Machine-learning estimates, not calculations

With surrogate r2SCAN+rVV10, we obtain for hexagonal nickel antimonide (10-10)/cubic scandium antimonide (100) a work per unit area to separate the interface into two free surfaces of 0.67 J/m². With surrogate r2SCAN+rVV10, we obtain for iridium oxide (110) with a magnesium(0001) overlayer (remark: this method has passed no lab check, and failed one on pairs that react) a reversible work per unit area to separate the interface into two free surfaces of 3.58 J/m². With surrogate r2SCAN+rVV10, we obtain for P63/mmc Os(0001) on P-3m1 Ge2As2Te5(0001) (remark: this method failed a lab check: work of separation) a work per unit area to separate the interface into two free surfaces of 1.88 J/m². With surrogate r2SCAN+rVV10, we obtain for rutile-type silica(110) with a lanthanum(001) overlayer (remark: this method failed a lab check: a work of adhesion's change between two substrates) a reversible work per unit area to separate the interface into two free surfaces of 1.71 J/m². Calculations on cubic nickel monoaluminide (110)/double perovskite tricalcium tungstate (10-1) with surrogate r2SCAN+rVV10 (remark: this method failed a lab check: work of separation) yield a work per unit area to separate the interface into two free surfaces of 1.44 J/m². Calculations on zircon-type terbium phosphate (110)/wurtzite-stannite Cu2CdSiS4(110) with surrogate r2SCAN+rVV10 yield a work per unit area to separate the interface into two free surfaces of 0.59 J/m². Calculations on tantalum nitride (10-10) (P-6m2)/tetragonal tungsten disilicide (001) with surrogate r2SCAN+rVV10 yield a work per unit area to separate the interface into two free surfaces of 1.98 J/m². Calculations on Pnma FeB(210) on Pm-3m CoGa(110) with surrogate r2SCAN+rVV10 yield a work per unit area to separate the interface into two free surfaces of 3.3 J/m². Calculations on rhombohedral Ti5Al2C3(0001)/hexagonal thulium(10-11) with surrogate r2SCAN+rVV10 yield a work per unit area to separate the interface into two free surfaces of 3.03 J/m². With surrogate r2SCAN+rVV10, we obtain for Fm-3m Ag(111) on I41/amd Sn(101) a work per unit area to separate the interface into two free surfaces of 1.51 J/m². Calculations on body-centered cubic sodium(100)/cubic SrMg(100) with surrogate r2SCAN+rVV10 yield a work per unit area to separate the interface into two free surfaces of 0.88 J/m². With surrogate r2SCAN+rVV10, we obtain for TiSi-terminated pentatitanium trisilicide (10−11) with a hafnium(0001) overlayer (remark: this method has passed no lab check, and failed one on pairs that react) a reversible work per unit area to separate the interface into two free surfaces of 3.55 J/m². Calculations on R-3m RbLuO2(10-14) on Fd-3m Gd2Sn2O7(110) with surrogate r2SCAN+rVV10 yield a work per unit area to separate the interface into two free surfaces of 1.3 J/m². With surrogate r2SCAN+rVV10, we obtain for hexagonal YGa2(11-20)/hexagonal cobalt(0001) a work per unit area to separate the interface into two free surfaces of 3.24 J/m². Calculations on tetragonal niobium tetratelluride (100)/orthorhombic Ag2GeS3(100) with surrogate r2SCAN+rVV10 (remark: this method failed a lab check: work of separation) yield a work per unit area to separate the interface into two free surfaces of 0.36 J/m². With surrogate r2SCAN+rVV10, we obtain for hexagonal dysprosium(10-10)/cubic ScPt3(100) a work per unit area to separate the interface into two free surfaces of 4.29 J/m². With surrogate r2SCAN+rVV10, we obtain for orthorhombic IrGe(101)/TiAl3-type NbGa3(101) a work per unit area to separate the interface into two free surfaces of 3.05 J/m². Calculations on hexagonal LaGa2(0001)/cubic TbHg(100) with surrogate r2SCAN+rVV10 yield a work per unit area to separate the interface into two free surfaces of 2.53 J/m². Calculations on tetragonal Y2BiO2(101)/face-centered cubic platinum(111) with surrogate r2SCAN+rVV10 yield a work per unit area to separate the interface into two free surfaces of 2.19 J/m². Calculations on silica(001) (I-42d)/tetragonal AgYTe2(100) with surrogate r2SCAN+rVV10 yield a work per unit area to separate the interface into two free surfaces of 1.35 J/m². Calculations on orthorhombic scandium monosilicide (001)/cubic LaNi2(111) with surrogate r2SCAN+rVV10 yield a work per unit area to separate the interface into two free surfaces of 2.08 J/m². Calculations on tetragonal TiGa3(112)/tetragonal diplatinum silicide (112) with surrogate r2SCAN+rVV10 yield a work per unit area to separate the interface into two free surfaces of 2.86 J/m². Calculations on α-Ti3AlC2(0001)/hexagonal scandium diboride (11-20) with surrogate r2SCAN+rVV10 yield a work per unit area to separate the interface into two free surfaces of 4.13 J/m². Calculations on cubic copper(I) bromide (110)/rhombohedral bismuth telluride (0001) with surrogate r2SCAN+rVV10 yield a work per unit area to separate the interface into two free surfaces of 0.23 J/m². Calculations on P-4m2 InGaP2(100) [zincblende (110)] on Pm-3m KMnF3(111) with surrogate r2SCAN+rVV10 yield a work per unit area to separate the interface into two free surfaces of 0.84 J/m². Calculations on tantalum(V) nitride (110) with a titanium(0001) overlayer with surrogate r2SCAN+rVV10 (remark: this method failed its lab check) yield a reversible work per unit area to separate the interface into two free surfaces of 4.07 J/m². Calculations on hexagonal Sc5Ge3(10-10)/orthorhombic calcium stannate (001) with surrogate r2SCAN+rVV10 (remark: this method failed a lab check: work of separation) yield a work per unit area to separate the interface into two free surfaces of 3.65 J/m². Calculations on face-centered cubic gold(110)/hexagonal LaGa2(10-11) with surrogate r2SCAN+rVV10 yield a work per unit area to separate the interface into two free surfaces of 2.59 J/m². Calculations on hexagonal hafnium(0001)/cubic hafnium carbide (100) with surrogate r2SCAN+rVV10 yield a work per unit area to separate the interface into two free surfaces of 3.16 J/m². With surrogate r2SCAN+rVV10, we obtain for orthorhombic divanadium carbide (110)/hexagonal close-packed osmium(0001) a work per unit area to separate the interface into two free surfaces of 5.63 J/m². With surrogate r2SCAN+rVV10, we obtain for Cmcm HfSi2(010) on Pm-3m BaSnO3(100) (remark: this method failed a lab check: work of separation) a work per unit area to separate the interface into two free surfaces of 2.67 J/m². Calculations on tetragonal yttrium disilicide (001)/tetragonal niobium arsenide (001) with surrogate r2SCAN+rVV10 yield a work per unit area to separate the interface into two free surfaces of 3.66 J/m².